Machine-learning estimates for possibly hypothetical materials (not calculations)

ML-r2SCAN run on Sr3In4Ga7(51-2) [#12] finished: adsorption energy of H by r2SCAN = -0.14 eV
ML-RPBE run on FeGaB(10-11) [#187] finished: adsorption energy of C by RPBE = 2.64 eV
ML-RPBE run on Pt5CaAs(001) [#123] finished: adsorption energy of H by RPBE = -0.50 eV
ML-BEEF-vdW, on RPBE's structures run on ThCu2Sb2 [Cmcm], (010) surface finished: adsorption energy of S by BEEF-vdW = -1.31 eV